crystal, symmetry, system, theory, remark, result
Ta6Cr3Fe5SiC9, P-1, (101) surface, ML-GGA-PBEsol, -, electron work function 4.26 eV
Na3V3O8, "P-3, no. 147", -, ML-r²SCAN+U, -, shear modulus G 36.6 GPa
BiInO4, "P-1, no. 2", "(1 1 2)-oriented surface, from the bulk band edges", ML-HSE06, -, valence band maximum below the vacuum level 8.16 eV
Hf3Nb on amorphous Al2O3, -, -, ML-r²SCAN, a learned potential made the glass, unrelaxed work of separation 3.92 J/m^2
LaSi on GaN(10-10), -, -, ML-r²SCAN, -, γ_int 0.54 J/m^2
Ga2AsSb (110)–Ti3SiC2 interface, -, -, ML-r²SCAN, -, γ_int -0.57 J/m^2
Au (111) on top of CaMoO4 (112), -, -, ML-r²SCAN+rVV10, this method failed a lab check, separation work 0.49 J/m^2
K2PuF6, "Immm, no. 71", (0 1 0)-oriented surface, ML-r²SCAN+U, -, surface formation energy 0.28 J/m^2
Rb2Pd3Se4, "Fddd, no. 70", "N replacing Se (NSe), in the growth that favours it most", ML-r²SCAN+rVV10 with HSE06 band edges, further charges may be stable, formation energy ΔEf with the Fermi level at the center of the bandgap 3.14 eV
"interface of InGaAs (In fraction 0.5) with In0.0625Al0.625Ga0.3125As, (001) orientation, at the in-plane lattice constant of InAs0.4375P0.5625", -, -, ML-HSE06 + spin-orbit coupling, this method failed a lab check, valence band offset (In0.5Ga0.5As relative to In0.0625Al0.625Ga0.3125As) 0.16 eV
Im-3m Mo (110) on a P-3m1 BaMg2P2 (10-11) substrate, -, -, ML-r²SCAN+rVV10, this method failed a lab check, ideal work of separation (W_sep) 1.58 J/m^2
Y2Sc4Te9, "R-3c, no. 167", -, ML-r²SCAN+rVV10, -, CBM effective mass 1.20 m₀